The following values are all machine-learning estimates of the named functional's results, rather than calculations or measurements. Some random noise has been added.

In surrogate r2SCAN, the interfacial work of separation (both surfaces relaxed, impurity retained by the one that binds it more strongly) associated with the Bi(0001)/bixbyite-type Sc2O3(110) junction incorporating 5.9e14 atoms/cm² of F (remark: not checked against measurements) is about 0.84 J/m².
Our surrogate r2SCAN estimate of the relaxed work of adhesion for the Ba(110)/B-ended aluminium diboride-type VB2(0001) junction incorporating 2.17 ML of H (remark: not checked against measurements) is about 1.1 J/m2.
Going by surrogate r2SCAN, the relaxed adhesion energy (work per area to split the interface, minimized over which surface keeps the impurity) for the Ag(001)-on-Fe2P-type Pd2Si(11-21) interface carrying 9.4e14 atoms/cm² of O (remark: not checked against measurements) should be 1.2 J/m2.
For Al(111) on Ti-ended aluminium diboride-type TiB2(0001) with a sheet density of 1.1e15 O atoms per cm² where the two meet (remark: not checked against measurements), the work of separation at the surrogate r2SCAN level of theory is 1.6 J/m2.
As for a film of Ir(111) on Al2O3(01-12) (corundum structure) with 6.2e14 Cl atoms per square centimetre at the interface (remark: not checked against measurements), the interfacial work of separation (both surfaces relaxed, impurity retained by the one that binds it more strongly) with surrogate r2SCAN comes out at about 0.1 J/m².
Evaluating the relaxed work of separation (cost per unit area of detaching the film, with the impurity on the more favourable face) for Cu(111) on α-cristobalite-type SiO2(101) with C at an areal density of 6.1 nm^-2 where the two meet (remark: not checked against measurements) with surrogate r2SCAN gives 0.0 J/m².
Method: surrogate r2SCAN+rVV10; property: interfacial work of separation (both surfaces relaxed, impurity retained by the one that binds it more strongly); structure: Ga(010) in contact with molybdenum disilicide-type WSi2(101) across an interface containing 6.2 O atoms per square nanometre (remark: this method has passed no lab check, and failed one on pairs that react); value: 1.7 J/m2.
What does surrogate r2SCAN+rVV10 give for the relaxed film-substrate work of separation of Cr(110) bonded to rock salt-type MgO(110) with a sheet density of 5.4e14 Ti atoms per cm² in between (remark: this method failed a lab check: a work of adhesion's change between two substrates)? 3.0 J/m².
For a system consisting of the W(110)/PtCoO2(11-20) (delafossite structure) interface after the addition of O at 0.62 monolayer coverage (remark: this method has passed no lab check, and failed one on pairs that react), the surrogate r2SCAN+rVV10 relaxed separation work is 1.3 J/m².
Applied to a film of Rh(111) on CoSi(001) (FeSi structure) with 1/4 ML of Ti at the interface (remark: this method has passed no lab check, and failed one on pairs that react), surrogate r2SCAN+rVV10 gives the relaxed adhesion energy (work per area to split the interface, minimized over which surface keeps the impurity) as 4.1 J/m².
If you need the work of separation for the Ta(110)/HfO2(101) (tetragonal zirconia structure) interface after the addition of Cl at an areal density of 13.4 nm^-2 (remark: this method failed a lab check: a work of adhesion's change between two substrates), surrogate r2SCAN+rVV10 gives 0.53 J/m2.
Method: surrogate r2SCAN; property: film-substrate work of separation (including relaxation, with the impurity remaining on the surface where it is more stable); structure: the Cr(110)/Ti-ended Ti5Si3(0001) (Mn5Si3 structure) interface with B at a dose of 4.9e14 cm^-2 (remark: not checked against measurements); value: 4.3 J/m2.
Property: relaxed work of separation (cost per unit area of detaching the film, with the impurity on the more favourable face); system: Ag(111) deposited over O at 3/4 monolayer coverage on W-ended WC(0001) (tungsten carbide structure) (remark: this method has passed no lab check, and failed one on pairs that react); surrogate r2SCAN+rVV10 value: 0.89 J/m².
Estimated work of separation (relaxed separated slabs minus the joined interface, per unit area, with the impurity on its preferred side) for Ni(111) on cubic perovskite-type KTaO3(110) with S at 0.56 monolayer coverage trapped beneath the film (remark: not checked against measurements) (surrogate r2SCAN): about 0.17 J/m².
